# Surrogate-model predictions (not first-principles results)

* Ba3NiGe2O8 [P-3m1]: ML-r2SCAN+U hole mass 5 m_e
* orthorhombic Ba2GeI6 [Cmce]: ML-r²SCAN hole mass 1.4 m_e
* trigonal Mg3Ni3Ge4Pt3O18 [P3m1]: ML-r2SCAN+U hole mass 5 m_e
* C8H9N3O2 [P-1]: ML-r2SCAN+rVV10 hole mass 8 m_e
* monoclinic AgCd(SeO3)2 [C2/m]: ML-r²SCAN hole mass 7 m_e
* orthorhombic Hg2OF3 [Imma]: ML-r2SCAN+U hole mass 3 m_e
* monoclinic strontium tantalum fluoride (Sr3TaF11) [P21/c]: ML-r2SCAN+rVV10 hole mass 18 m_e
* orthorhombic potassium sodium oxide (KNaO) [Pnma]: ML-r²SCAN hole mass 7 m_e